Q: What does ML-r2SCAN+rVV10 with HSE06 band edges give for Ti on Ge's site in Ba2GeSb4S10 in P42/mbc (in the growth that favours it most) (remark: further charges may be stable)?
A: The formation energy with Fermi level in mid gap is 0.41 eV.

Task: estimate the ML-r2SCAN with HSE06 band edges result for antisite oxygen on the iridium sublattice in IrZr$_{15}$O$_{32}$ in P1 (under the most favorable growth conditions for the defect) (remark: further charges may be stable).
Answer: formation energy with Fermi level in mid gap 3.81 eV

Task: estimate the ML-r2SCAN+rVV10 with HSE06 band edges result for Al on Si's site in Sb2SiS6 in P-4 (in the growth that favours it most) (remark: further charges may be stable).
Answer: formation energy with Fermi level in mid gap 0.13 eV

Q: What does ML-r2SCAN with HSE06 band edges give for Rh vacancy in Rh12ZrO20 in I23 (in the growth that favours it most) (remark: further charges may be stable)?
A: The formation energy with Fermi level in mid gap is 1.72 eV.